formula & symmetry & case & theory & remark & result \\
\hline
Ba2Rh3ZnAl4 & P4mm & - & ML-r²SCAN & - & bulk modulus B 52 GPa \\
AcAs₃La₃N₉Pa₈(001) surface & Amm2, No. 38 & - & ML-r2SCAN+rVV10 & - & workfunction 2.46 eV \\
non-crystalline S₀.₃₆Te₀.₂₇Ga₀.₂₆Se₀.₁₁ & - & - & ML-r2SCAN+rVV10 & a learned potential made the glass & formation energy -0.39 eV/atom \\
Mo(100)–monolayer MoTe₂ interface & - & - & ML-r2SCAN+rVV10 with HSE06 band edges & this method failed a lab check & electron barrier height 0.68 eV \\
BiNaO₂ & I4/m, No. 87 & - & ML-r2SCAN+rVV10, quasi-harmonic to first order & - & α_V/3 at 300 K (r2SCAN) 17.0 ×10⁻⁶ K⁻¹ \\
AlCaSi(121) surface & Pnma, No. 62 & - & ML-RPBE & - & DFT-RPBE adsorption energy E_ads of O -1.98 eV \\
B-terminated TiB₂(0001)–Bi(0001) interface & - & - & ML-r2SCAN+rVV10 & this method failed a lab check & work of separation (WoS) 1.45 J/m^2 \\
O₅Rh₂Si & Cmc2₁, No. 36 & - & ML-r²SCAN & - & α_V/3 at 300 K 4.2 ×10⁻⁶ K⁻¹ \\
Ga₆HfZr(112) surface & P4/mmm, No. 123 & - & ML-RPBE & - & DFT-RPBE adsorption energy E_ads of C 2.69 eV \\
NiPS₄Tl₂ & I4̄, No. 82 & - & ML-HSE06 & - & predicted energy band gap 1.84 eV \\
baddeleyite-structured ZrO₂(1̄11)–Rh(001) interface & - & - & ML-r2SCAN+rVV10 with HSE06 band edges & - & electron barrier height 2.03 eV \\
KTcO₄ (potassium pertechnetate) & I4₁/a, No. 88 & - & ML-HSE06 & - & ion-clamped dielectric constant 2.70 \\
AlScSr₂ & F4̄3m, No. 216 & - & ML-r²SCAN & - & resistivity ρ at 300 K 90 μΩ cm \\
bilayer Ni₂BiTe₂ & - & - & ML-r2SCAN+rVV10 & this method failed a lab check & interlayer separation energy 0.443 J/m^2 \\
Bi₃MgN₃NiO₁₂Tl₂ & P1̄, No. 2 & - & ML-r²SCAN & - & valence-band hole effective mass 4.0 m₀ \\
Si₃Ti₇(100) surface & P1̄, No. 2 & - & ML-RPBE & - & DFT-RPBE adsorption energy E_ads of H -1.12 eV \\
amorphous Nb51Bi49 oxide & - & - & ML-r2SCAN with HSE06's shift & a learned potential made the glass; this method failed a lab check & predicted band gap energy by the Tauc method 3.75 eV \\
As₂GeO₇ & Pnn2, No. 34 & - & ML-r2SCAN+rVV10 & - & bulk modulus B 77 GPa \\
C₁₀H₂₀AuN₂O₄ & P1, No. 1 & - & ML-r2SCAN+rVV10 & - & valence-band hole effective mass 9.0 m₀ \\
CsKAuF6 & Cm & - & ML-r2SCAN+rVV10, averaged at 300 K & - & average hole effective mass 24.0 m₀ \\
CoSi₂(111) (Fm3̄m) on MgS(100) (Fm3̄m) & - & - & ML-r2SCAN+rVV10 with HSE06 band edges & this method failed a lab check & electron barrier height 1.67 eV \\
Mg6Sb2AsN & Fm-3m & - & ML-r²SCAN & - & electron effective mass m* 0.207 m₀ \\
Ba₃Nd₂O₁₄Si₄(111) surface & P4/mbm, No. 127 & - & ML-r²SCAN & 4f levels left out & ionisation energy 4.98 eV \\
MoNb₂(011) surface & Fddd, No. 70 & - & ML-r²SCAN & - & γ_surf 2.79 J/m^2 \\
Pr2Au2La & P4/mbm & (110) surface & ML-r²SCAN & - & workfunction 3.06 eV \\
Li₂SnTe₃(110) surface & Cmce, No. 64 & - & ML-r2SCAN+rVV10 & - & ionisation energy 5.47 eV \\
non-crystalline In₀.₃₈Si₀.₂₄P₀.₂₁Te₀.₁₇ & - & - & ML-r2SCAN+rVV10 & a learned potential made the glass & formation energy -0.17 eV/atom \\
ZrNi on a H-terminated diamond(110) substrate & - & - & ML-r2SCAN with HSE06 band edges & this method failed a lab check & electron barrier height 4.49 eV \\
K2B12H12 & P21/c & - & ML-r²SCAN & - & ion-clamped dielectric constant 2.54 \\
AgSe₂Tm & P4̄2₁m, No. 113 & - & ML-r²SCAN & - & average LTC at 300 K excluding isotope scattering, from r2SCAN Boltzmann transport calculations 1.35 W m-1 K-1 \\
Ir₂NRhSn₂Y₃ & Amm2, No. 38 & - & ML-r²SCAN & - & bulk modulus B 141 GPa \\
C32H20Br4N6NiO4 & P-1 & - & ML-r2SCAN+rVV10 & - & predicted energy band gap 1.71 eV \\